# Machine-learning estimates (not simulated directly)

Calculations on 1L PdSe2 supported on Pt (111) with ML-r2SCAN+rVV10 yield an energy per unit area to separate the interface into unrelaxed slabs of 1.78 J/m².

Calculations on 1L BiOCl supported on CoSi2 (111) with ML-r2SCAN+rVV10 yield an energy per unit area to separate the interface into unrelaxed slabs of 0.26 J/m².

With ML-r2SCAN+rVV10, we obtain for 1L WS2 supported on As (0001) an energy per unit area to separate the interface into unrelaxed slabs of 0.27 J/m².

With ML-r2SCAN+rVV10, we obtain for 1L Bi2Se3 supported on Tl (0001) an energy per unit area to separate the interface into unrelaxed slabs of 0.52 J/m².

With ML-r2SCAN+rVV10, we obtain for 1L WSi2N4 supported on Zr (10-10) an energy per unit area to separate the interface into unrelaxed slabs of 0.65 J/m².

Calculations on 1L WSSe (Se side down) supported on Ru (11-20) with ML-r2SCAN+rVV10 yield an energy per unit area to separate the interface into unrelaxed slabs of 1.43 J/m².

With ML-r2SCAN+rVV10, we obtain for monolayer ZrSe3 on Pt(111) an energy per unit area to separate the interface into unrelaxed slabs of 1.73 J/m².

Calculations on 1L TiS3 supported on IrO2 (110) with ML-r2SCAN+rVV10 yield an energy per unit area to separate the interface into unrelaxed slabs of 1.40 J/m².